Machine-learning estimates, not calculations

| crystal | method | work of separation [J/m²] |
|---|---|---|
| Fd-3m LaRu2(100) on Pm-3m LaPb3(100) | ML-predicted r2SCAN+rVV10 | 1.98 |